Surrogate-model predictions

{"compound": "Ba₂CaWO₆(110) with a Pt(111) overlayer", "method": "ML-predicted r2SCAN+rVV10", "remark": "this method failed a lab check: work of separation", "work of separation per unit area [J m-2]": 1.43}
{"compound": "YAg(110) with a ScB₂(101̄1) overlayer", "method": "ML-predicted r2SCAN+rVV10", "work of separation per unit area [J m-2]": 2.49}
{"compound": "HfH₂(101) with an YB₂(112̄0) overlayer", "method": "ML-predicted r2SCAN+rVV10", "work of separation per unit area [J m-2]": 2.34}
{"compound": "LaScO₃(100) with an AgBr(110) overlayer", "method": "ML-predicted r2SCAN+rVV10", "work of separation per unit area [J m-2]": 1.08}